Cs2CuNbS4 [No. 47]
functional: ML-r2SCAN
mean sound speed: 1.75 km/s

Cs2Ag4S3 [No. 12]
functional: ML-r2SCAN
mean sound speed: 1.73 km/s